Estimates for ideal, clean interfaces

Mo<sub>5</sub>Ge<sub>3</sub>(110)/Ni(111) | estimated r2SCAN+rVV10 | work per unit area to separate the interface into two free surfaces 3.87 J m-2
Mg(10-10)/HfMo<sub>2</sub>(110) | estimated r2SCAN+rVV10 | work per unit area to separate the interface into two free surfaces 2.71 J m-2
CsAu(110)/TlBiS<sub>2</sub>(10-14) | estimated r2SCAN+rVV10 | work per unit area to separate the interface into two free surfaces 0.51 J m-2
Na(110)/V<sub>2</sub>O<sub>5</sub>(001) | estimated r2SCAN+rVV10 (remark: this method failed a lab check: work of separation) | work per unit area to separate the interface into two free surfaces 2.89 J m-2
BaSrTi<sub>2</sub>O<sub>6</sub>(100) [perovskite (110)]/NaCl(110) | estimated r2SCAN+rVV10 | work per unit area to separate the interface into two free surfaces 0.64 J m-2
TaP(101)/Zn<sub>2</sub>V<sub>2</sub>O<sub>7</sub>(110) | estimated r2SCAN+rVV10 (remark: this method failed a lab check: work of separation) | work per unit area to separate the interface into two free surfaces 1.69 J m-2
HfRu(100)/CoSn<sub>2</sub>(100) | estimated r2SCAN+rVV10 | work per unit area to separate the interface into two free surfaces 3.38 J m-2
MgAg(100)/SbI<sub>3</sub>(10-11) | estimated r2SCAN+rVV10 (remark: this method failed a lab check: work of separation) | work per unit area to separate the interface into two free surfaces 1.45 J m-2
Sb(0001) on NbSi2(0001) (C40 structure) | estimated r2SCAN+rVV10 (remark: this method has passed no lab check, and failed one on pairs that react) | reversible work per unit area to separate the interface into two free surfaces 1.22 J m-2
P6/mmm AlB2(10-11) on P4/nmm BaHCl(001) | estimated r2SCAN+rVV10 (remark: this method failed a lab check: work of separation) | work per unit area to separate the interface into two free surfaces 0.41 J m-2
Nb<sub>5</sub>Se<sub>4</sub>(100)/Bi(01-12) | estimated r2SCAN+rVV10 | work per unit area to separate the interface into two free surfaces 0.57 J m-2
cubic SrZrO<sub>3</sub>(100)/BaCu<sub>2</sub>Se<sub>2</sub>(100) | estimated r2SCAN+rVV10 | work per unit area to separate the interface into two free surfaces 1.33 J m-2
ScAl<sub>3</sub>(100)/NiMnSb(110) | estimated r2SCAN+rVV10 | work per unit area to separate the interface into two free surfaces 2.4 J m-2
Sb<sub>2</sub>TeSe<sub>2</sub>(0001)/YN(100) | estimated r2SCAN+rVV10 | work per unit area to separate the interface into two free surfaces 0.55 J m-2
ZrTe<sub>5</sub>(010)/Ir(111) | estimated r2SCAN+rVV10 | work per unit area to separate the interface into two free surfaces 1.32 J m-2
Cmcm YGe3(010) on F-43m YPtSb(110) | estimated r2SCAN+rVV10 (remark: this method failed a lab check: work of separation) | work per unit area to separate the interface into two free surfaces 1.89 J m-2
YH<sub>2</sub>(110)/Ag<sub>2</sub>BaS<sub>2</sub>(0001) | estimated r2SCAN+rVV10 (remark: this method failed a lab check: work of separation) | work per unit area to separate the interface into two free surfaces 1.58 J m-2
Ta<sub>2</sub>N(0001)/MgAu(110) | estimated r2SCAN+rVV10 | work per unit area to separate the interface into two free surfaces 3.18 J m-2
interface between Ca(001) and ruthenium diboride-type OsB<sub>2</sub>(110) | estimated r2SCAN+rVV10 (remark: this method has passed no lab check, and failed one on pairs that react) | reversible work per unit area to separate the interface into two free surfaces 2.53 J m-2
Fe(110)/KCuO<sub>2</sub>(010) | estimated r2SCAN+rVV10 (remark: this method failed a lab check: work of separation) | work per unit area to separate the interface into two free surfaces 0.36 J m-2
MoN(11-20)/Ba<sub>3</sub>V<sub>2</sub>O<sub>8</sub>(0001) | estimated r2SCAN+rVV10 (remark: this method failed a lab check: work of separation) | work per unit area to separate the interface into two free surfaces 1.23 J m-2
hexagonal YSi<sub>2</sub>(10-10)/KMgH<sub>3</sub>(100) | estimated r2SCAN+rVV10 (remark: this method failed a lab check: work of separation) | work per unit area to separate the interface into two free surfaces 0.47 J m-2
PtTe(0001)/Mo<sub>3</sub>Te<sub>4</sub>(01-12) | estimated r2SCAN+rVV10 | work per unit area to separate the interface into two free surfaces 0.3 J m-2
TiO<sub>2</sub>(100) [P4<sub>2</sub>/mnm]/Sc<sub>2</sub>O<sub>2</sub>S(0001) | estimated r2SCAN+rVV10 | work per unit area to separate the interface into two free surfaces 0.99 J m-2